Rough figures, taken from calculations and perturbed at random

Compound & Symmetry & System & Functional & Remark & Result \\
\hline
diamond cubic Si & Fd-3m & Zn on Si's site next to interstitial Li & approximate HSE06 & at or just beyond a band edge in HSE06 & +1/0 transition level relative to the CBM (downward) 1.51 eV \\
β-Si3N4 & P63/m & nearest-neighbour configuration of C at a site normally held by N and B substituting for Si & approximate HSE06 & - & distance of the +1/0 level below the conduction band 4.47 eV \\